| Crystal | Symmetry | Case | Functional | Ionization potential (IP) [eV] |
|---|---|---|---|---|
| MgCrRhS<sub>4</sub> | Imma | (110)-oriented surface | ML-r²SCAN | 5.39 |
| NiRh<sub>2</sub>O<sub>4</sub> | Imma | (110)-oriented surface | ML-r2SCAN+U+rVV10 | 5.08 |
| Cd2ZnTe3 | Cc | (010) surface | ML-r²SCAN | 5.51 |
| Ca<sub>2</sub>BiAsN<sub>4</sub> | I-42m | (102)-oriented surface | ML-r2SCAN+rVV10 | 3.82 |
| PaZr<sub>2</sub>O<sub>2</sub>N<sub>3</sub> | Cmcm | (010)-oriented surface | ML-r²SCAN | 5.76 |
| BaLaCuSe2S | Cmcm | (150) surface | ML-r²SCAN | 4.44 |
| ZnFe3Cr8O16 | P-4m2 | (100) surface | ML-r²SCAN | 3.52 |
| Sr2TeH2 | P-3m1 | (0001) surface | ML-r²SCAN | 4.37 |
| CdSnAsI | I2<sub>1</sub>2<sub>1</sub>2<sub>1</sub> | (101)-oriented surface | ML-r²SCAN | 4.99 |
| K<sub>4</sub>AgF<sub>5</sub> | I4/m | (110)-oriented surface | ML-r²SCAN | 4.38 |
| Zn<sub>4</sub>Ca<sub>3</sub>Si<sub>3</sub>O<sub>13</sub> | P-43n | (311)-oriented surface | ML-r²SCAN | 5.66 |
| LiMnO<sub>2</sub> | R-3m | (10-14)-oriented surface | ML-r²SCAN | 4.43 |
| Cu<sub>6</sub>In<sub>2</sub>O<sub>9</sub> | R-3 | (10-11)-oriented surface | ML-r²SCAN | 5.35 |
| AcTaON<sub>2</sub> | Fmmm | (113)-oriented surface | ML-r²SCAN | 4.58 |
| SrGaAlSe4 | P4/nbm | (100) surface | ML-r2SCAN+rVV10 | 6.36 |
| PbCdS<sub>2</sub> | R-3m | (0001)-oriented surface | ML-r2SCAN+rVV10 | 4.52 |